Surrogate-model predictions

[estimated HSE] α-quartz SiO2 (P3221), P on Si's site next to interstitial C: complex binding energy (P_Si^• + C_i′ -> (P_Si-C_i)^×, > 0 is attractive) = 2.3 eV
[ML-predicted HSE] alpha-Al2O3, defect pair of a sulfur dopant on an oxygen site and manganese in an interstitial position (S_O–Mn_i): complex binding energy (S_O^•• + Mn_i^•••• -> (S_O-Mn_i)^••••••, > 0 is attractive) = -1.91 eV
[estimated HSE] 4H-SiC, defect pair of an iron dopant on a carbon site and copper in an interstitial position (Fe_C–Cu_i): complex binding energy (Fe_C^•• + Cu_i^• -> (Fe_C-Cu_i)^•••, > 0 is attractive) = -0.31 eV
[estimated HSE] wurtzite GaN (P63mc), interstitial C next to interstitial C: complex binding energy (neutral defects, > 0 is attractive) = 2.86 eV
[ML-predicted HSE] zinc-blende BN, defect pair of a gallium dopant on a boron site and cobalt in an interstitial position (Ga_B–Co_i): complex binding energy (neutral defects, > 0 is attractive) = 0.8 eV
[ML-estimated HSE] Si2N2O (Cmc2_1), defect pair of a hafnium dopant on a silicon site and sodium in an interstitial position (Hf_Si–Na_i): complex binding energy (neutral defects, > 0 is attractive) = 1.08 eV
[ML-estimated HSE] zinc-blende GaSb (F-43m), Ga on Sb's site next to La on Ga's site: complex binding energy (E_F at the CBM, > 0 is attractive) = 0.26 eV
[estimated HSE] β-Si3N4, defect pair of a calcium dopant on a silicon site and an oxygen dopant on a nitrogen site (Ca_Si–O_N): complex binding energy (Ca_Si′ + O_N^• -> (Ca_Si-O_N)^×, > 0 is attractive) = 2.2 eV
[ML-HSE] monoclinic HfO2, defect pair of a nitrogen dopant on an oxygen site and a vacancy on the hafnium sublattice (N_O–V_Hf): complex binding energy (N_O′ + V_Hf′′ -> (N_O-V_Hf)′′′, > 0 is attractive) = 1.37 eV
[surrogate HSE] zircon-type HfSiO4, defect pair of a sulfur dopant on an oxygen site and a titanium dopant on a hafnium site (S_O–Ti_Hf): complex binding energy (S_O^× + Ti_Hf′′ -> (S_O-Ti_Hf)′′, > 0 is attractive) = 0.82 eV
[ML-HSE] antiferrodistortive TiSrO3, defect pair of an iron dopant on a titanium site and a silicon dopant on a strontium site (Fe_Ti–Si_Sr): complex binding energy (Fe_Ti^× + Si_Sr^•• -> (Fe_Ti-Si_Sr)^••, > 0 is attractive) = 0.17 eV
[ML-HSE] InP, defect pair of a beryllium dopant on an indium site and a germanium dopant on an indium site (Be_In–Ge_In): complex binding energy (Be_In′ + Ge_In^• -> (Be_In-Ge_In)^×, > 0 is attractive) = 0.23 eV
[ML-HSE] ZrSiO4 (I4_1/amd), defect pair of a molybdenum dopant on a zirconium site and chlorine in an interstitial position (Mo_Zr–Cl_i): complex binding energy (Mo_Zr^•• + Cl_i^• -> (Mo_Zr-Cl_i)^•••, > 0 is attractive) = -0.57 eV
[ML-HSE] sphalerite (ZnS), defect pair of a calcium dopant on a zinc site and a lithium dopant on a zinc site (Ca_Zn–Li_Zn): complex binding energy (Ca_Zn^× + Li_Zn′ + h⁺ -> (Ca_Zn-Li_Zn)^×, > 0 is attractive) = 0.14 eV
[surrogate HSE] ZrHfO4 (Pc), defect pair of a fluorine dopant on an oxygen site and a titanium dopant on a zirconium site (F_O–Ti_Zr), atomically ordered alloy: complex binding energy (F_O^• + Ti_Zr^• -> (F_O-Ti_Zr)^••, > 0 is attractive) = 0.13 eV
[ML-estimated HSE] rutile SnO2, defect pair of a carbon dopant on an oxygen site and a zinc dopant on a tin site (C_O–Zn_Sn): complex binding energy (C_O^•••••• + Zn_Sn′ -> (C_O-Zn_Sn)^•••••, > 0 is attractive) = 4.7 eV